formula & method & remark & unrelaxed work of separation [J/m2] \\
\hline
MoCr/amorphous HfO2 & ML-r2SCAN & a learned potential made the glass & 2.82 \\
largely disordered La3Ru/amorphous HfO2 & ML-r2SCAN & a learned potential made the glass & 3.50 \\
Co3Bi/amorphous Al2O3 & ML-r2SCAN & a learned potential made the glass & 0.15 \\
crystalline WZrC2/amorphous Al2O3 & ML-r2SCAN & a learned potential made the glass & 1.44 \\
Tl3In/amorphous Al2O3 & ML-r2SCAN & a learned potential made the glass & 0.31 \\
largely disordered AuHf on amorphous Al2O3 & ML-r2SCAN & a learned potential made the glass & 3.37 \\
CoSn/amorphous SiO2 & ML-r2SCAN & a learned potential made the glass & 0.04 \\
crystalline Ti3HfN4/amorphous HfO2, interfacial oxygen 2 nm⁻² & ML-r2SCAN & a learned potential made the glass & 3.53 \\